Estimated by a model fitted to DFT

Q: What does surrogate r²SCAN+rVV10 give for a Nb3S4(10-10) (P63/m)/Y3Al5O12(110) (Ia-3d) stack (remark: this method failed a lab check: work of separation)?
A: The work of interfacial separation is 1.96 J m⁻².

Task: estimate the surrogate r²SCAN+rVV10 result for a Cu(110) (Fm-3m)/CaTe(100) (Fm-3m) stack (remark: this method failed a lab check: work of separation).
Answer: work of interfacial separation 1.11 J m⁻²

Task: estimate the surrogate r²SCAN+rVV10 result for a LiI(100) (Fm-3m)/BaZnOS(010) (Cmcm) stack.
Answer: work of interfacial separation 0.38 J m⁻²

Task: estimate the surrogate r²SCAN+rVV10 result for a Ni3Si(111) (Pm-3m)/BAs(110) (F-43m) stack (remark: this method failed a lab check: work of separation).
Answer: work of interfacial separation 2.3 J m⁻²

Q: What does surrogate r²SCAN+rVV10 give for Fd-3m HfW2(100) on P63/mmc LiO(0001) (remark: this method failed a lab check: work of separation)?
A: The work of interfacial separation is 8.2 J m⁻².

Q: What does surrogate r²SCAN+rVV10 give for P-3m1 Pr2O3(0001) on Cmc21 Al4CO4(110)?
A: The work of interfacial separation is 1.46 J m⁻².

Task: estimate the surrogate r²SCAN+rVV10 result for a ZnSiN2(100) (Pna21)/AgAlO2(11-20) (P63/mmc) stack.
Answer: work of interfacial separation 2.22 J m⁻²

Task: estimate the surrogate r²SCAN+rVV10 result for a Fe(110) (Im-3m)/MgH2(110) (P42/mnm) stack (remark: this method failed a lab check: work of separation).
Answer: work of interfacial separation 2.26 J m⁻²

Task: estimate the surrogate r²SCAN+rVV10 result for a SrMg(100) (Pm-3m)/TaAs2(20-1) (C2/m) stack.
Answer: work of interfacial separation 2.15 J m⁻²

Q: What does surrogate r²SCAN+rVV10 give for a ZrTe5(021) (Cmcm)/AgSbF6(110) (Ia-3) stack (remark: this method failed a lab check: work of separation)?
A: The work of interfacial separation is 0.32 J m⁻².

Q: What does surrogate r²SCAN+rVV10 give for a HfW2(111) (Fd-3m)/TiAl3(001) (I4/mmm) stack?
A: The work of interfacial separation is 4.99 J m⁻².

Task: estimate the surrogate r²SCAN+rVV10 result for a CaMoO4(001) (I41/a)/ZnTiO3(10-14) (R-3) stack.
Answer: work of interfacial separation 0.82 J m⁻²

Q: What does surrogate r²SCAN+rVV10 give for a Mg2Si(110) (Fm-3m)/TmNiSb(110) (F-43m) stack?
A: The work of interfacial separation is 2.14 J m⁻².

Q: What does surrogate r²SCAN+rVV10 give for Pm-3n V3Si(110) on Cc Ga2Se3(010) (remark: this method failed a lab check: work of separation)?
A: The work of interfacial separation is 3.27 J m⁻².

Q: What does surrogate r²SCAN+rVV10 give for a WC(10-10) (P-6m2)/Be(0001) (P63/mmc) stack?
A: The work of interfacial separation is 4 J m⁻².

Task: estimate the surrogate r²SCAN+rVV10 result for a TaTe4(110) (P4/mcc)/MgV2O6(001) (C2/m) stack (remark: this method failed a lab check: work of separation).
Answer: work of interfacial separation 0.26 J m⁻²

Q: What does surrogate r²SCAN+rVV10 give for a TiAl3(112) (I4/mmm)/LaCuOS(101) (P4/nmm) stack (remark: this method failed a lab check: work of separation)?
A: The work of interfacial separation is 1.41 J m⁻².

Q: What does surrogate r²SCAN+rVV10 give for a CoPt(101) (P4/mmm)/Ta2N(11-2-1) (P-31m) stack?
A: The work of interfacial separation is 4.25 J m⁻².

Task: estimate the surrogate r²SCAN+rVV10 result for a TiAl(101) coating on V-terminated aluminium diboride-structured VB2(0001) (remark: this method has passed no lab check, and failed one on pairs that react).
Answer: work of separation (WoS) 4.55 J m⁻²

Task: estimate the surrogate r²SCAN+rVV10 result for a TbPO4(110) (I41/amd)/YPO4(110) (I41/amd) stack.
Answer: work of interfacial separation 1.28 J m⁻²

Task: estimate the surrogate r²SCAN+rVV10 result for a Ga(001) (Cmce)/Ag(111) (Fm-3m) stack.
Answer: work of interfacial separation 1.6 J m⁻²

Task: estimate the surrogate r²SCAN+rVV10 result for a WC(10-10) (P-6m2)/DyNiSb(100) (F-43m) stack (remark: this method failed a lab check: work of separation).
Answer: work of interfacial separation 3.14 J m⁻²

Q: What does surrogate r²SCAN+rVV10 give for a V3Sn(100) (Pm-3n)/BaGeF6(10-10) (R-3m) stack (remark: this method failed a lab check: work of separation)?
A: The work of interfacial separation is 0.87 J m⁻².

Q: What does surrogate r²SCAN+rVV10 give for a KCl(100) (Fm-3m)/PtS(001) (P42/mmc) stack?
A: The work of interfacial separation is 0.21 J m⁻².

Q: What does surrogate r²SCAN+rVV10 give for a NdZn(100) (Pm-3m)/MoTe2(0001) (P63/mmc) stack (remark: this method failed a lab check: work of separation)?
A: The work of interfacial separation is 1.28 J m⁻².

Task: estimate the surrogate r²SCAN+rVV10 result for Cmcm InI(010) on Cmcm DyCl3(021).
Answer: work of interfacial separation 0.31 J m⁻²

Q: What does surrogate r²SCAN+rVV10 give for a Ti(10-10) (P63/mmc)/BaHBr(001) (P4/nmm) stack (remark: this method failed a lab check: work of separation)?
A: The work of interfacial separation is 0.88 J m⁻².

Task: estimate the surrogate r²SCAN+rVV10 result for a Pd3P2S8(0001) (P-3m1)/CrGeTe3(0001) (R-3) stack.
Answer: work of interfacial separation 0.16 J m⁻²

Task: estimate the surrogate r²SCAN+rVV10 result for Li(110) on MgB2(10−11) (aluminium diboride structure) (remark: this method has passed no lab check, and failed one on pairs that react).
Answer: work of separation (WoS) 1.83 J m⁻²

Q: What does surrogate r²SCAN+rVV10 give for a NbB(010) (Cmcm)/YScO3(001) (Pnma) stack (remark: this method failed a lab check: work of separation)?
A: The work of interfacial separation is 2.58 J m⁻².

Q: What does surrogate r²SCAN+rVV10 give for an AlN(0001)B (P63mc)/Ba2BiSbO6(0001) (R-3) stack?
A: The work of interfacial separation is 2.56 J m⁻².

Task: estimate the surrogate r²SCAN+rVV10 result for a Tc(10-10) (P63/mmc)/V3B2(100) (P4/mbm) stack.
Answer: work of interfacial separation 5.73 J m⁻²